LaAgS2O8 (P-3m1), (0001) surface
functional: ML-r2SCAN+rVV10
ionization energy: 6.30 eV

C3H3KN10O2 (P-1), (1-11) surface
functional: ML-r2SCAN+rVV10
ionization energy: 6.28 eV

CdAg2SiS4 (I-42m), (001) surface
functional: ML-r2SCAN+rVV10
ionization energy: 5.29 eV

ZrInSe2S (P-3m1), (0001) surface
functional: ML-r2SCAN+rVV10
ionization energy: 5.87 eV

BiN2F5 (Immm), (001) surface
functional: ML-r2SCAN+rVV10
ionization energy: 9.28 eV

RbTe2F9 (P-1), (011) surface
functional: ML-r2SCAN+rVV10
ionization energy: 8.05 eV

KBrO3 (P4332), (310) surface
functional: ML-r2SCAN+rVV10
ionization energy: 6.65 eV

Au2BaO4 (C2221), (110) surface
functional: ML-r²SCAN
ionization energy: 4.61 eV

TaTl2KS4 (Pmn21), (010) surface
functional: ML-r2SCAN+rVV10
ionization energy: 5.45 eV

Al2ScTa4Au3Li10As10 (C222), (101) surface
functional: ML-r²SCAN
ionization energy: 3.94 eV

B5P3S3 (R32), (10-14) surface
functional: ML-r2SCAN+rVV10
ionization energy: 5.60 eV

LiPS2 (P-1), (100) surface
functional: ML-r²SCAN
ionization energy: 5.74 eV